Values estimated by a neural network (not calculations):

| formula | symmetry | system | functional | remark | result |
|---|---|---|---|---|---|
| Hf₂Se₆Zr | P3̄1m | V_Zr center, optimal growth conditions for forming the defect | ML-r²SCAN with HSE06 band edges | further charges may be stable | defect formation energy at mid-gap 2.3 eV |
| GeSiS4 | I-4 | P on Si's site, in the growth that favours it most | ML-r²SCAN with HSE06 band edges | further charges may be stable | defect formation energy at mid-gap 0.5 eV |
| ordered Hg₀.₅Cd₀.₅Te | P4̄m2 | Fe_Hg center, optimal growth conditions for forming the defect | ML-r²SCAN+rVV10 with HSE06 band edges | further charges may be stable | defect formation energy at mid-gap 0.4 eV |
| ordered In₀.₇₅Ga₀.₂₅S₂ | P1 | Co_In center, optimal growth conditions for forming the defect | ML-r²SCAN+rVV10 with HSE06 band edges | further charges may be stable | defect formation energy at mid-gap 0.6 eV |
| KNaTe | P4/nmm | Na vacancy, in the growth that favours it most | ML-r²SCAN+rVV10 with HSE06 band edges | further charges may be stable | defect formation energy at mid-gap 0.3 eV |
| Be₂MgSe₃ | Fdd2 | V_Be center, optimal growth conditions for forming the defect | ML-r²SCAN+rVV10 with HSE06 band edges | further charges may be stable | defect formation energy at mid-gap 0.7 eV |
| AlBe₂CuTe₄ | Pmn2₁ | Hᵢ center | an ML model of the study of a defect (r²SCAN, against HSE06's band edges) | further charges may be stable | formation energy of the defect with the Fermi level at mid-gap, under growth conditions that favour it 1.3 eV |
| Cs3Rb3SbAsS8 | P1 | Cs vacancy | an ML model of the study of a defect (r²SCAN, against HSE06's band edges) | further charges may be stable | formation energy of the defect with the Fermi level at mid-gap, under growth conditions that favour it 0.6 eV |
| K₃Po₃Si | C2/c | Hᵢ center | an ML model of the study of a defect (r²SCAN+rVV10, against HSE06's band edges) | further charges may be stable | formation energy of the defect with the Fermi level at mid-gap, under growth conditions that favour it 1.6 eV |
| LaO₉P₃ | C2/c | P_La center, optimal growth conditions for forming the defect | ML-r²SCAN with HSE06 band edges | further charges may be stable | defect formation energy at mid-gap 2.7 eV |
| TiSnO4 | Cmmm | Tm on Ti's site | an ML model of the study of a defect (r²SCAN, against HSE06's band edges, with one trapped carrier's self-interaction removed) | further charges may be stable | formation energy of the defect with the Fermi level at mid-gap, under growth conditions that favour it 1.5 eV |
| O₁₂Tm₆U | R3̄ | Hᵢ center, optimal growth conditions for forming the defect | ML-r²SCAN with HSE06 band edges | further charges may be stable | defect formation energy at mid-gap 0.0 eV |